Machine-learning estimates, not calculations

CaWO$_{4}$(112) covered by Hf(0001) by estimated r2SCAN+rVV10 (remark: this method failed a lab check: a work of adhesion's change between two substrates) -> work of separation 2 J/m²